amorphous Mo7Si3
functional: ML-DFT (r2SCAN)
remark: a learned potential made the glass; the modulus is about 15% above a fully relaxed glass's
Young's modulus: 205 GPa

BaIrAs3 (space group P3m1), (11-22) face
functional: ML-RPBE
adsorption energy of N by RPBE: 0.73 eV

a-SiO2/a-HfO2 (oxide layer: 75% Ac + 25% Tl)
functional: ML-DFT (r2SCAN)
remark: a learned potential made the glass; this method failed a lab check; the HfO2 is largely crystalline
threshold shift: -0.776 V

Si2RuO6 (space group I4)
functional: ML-DFT (r2SCAN)
predicted band gap: 0.74 eV

Nb6C5 on CdTe(001)
functional: ML-DFT (r2SCAN)
interface energy: 1.22 J/m²

La2AgInS5 (space group Cmc21)
functional: ML-r²SCAN+rVV10
bulk modulus: 71 GPa

CsBiO2 (space group C2/c)
functional: ML-hybrid DFT (HSE06)
predicted band gap: 3.34 eV

AgAu5Se3 (space group C2/m)
functional: ML-hybrid DFT (HSE06)
predicted band gap: 0.00 eV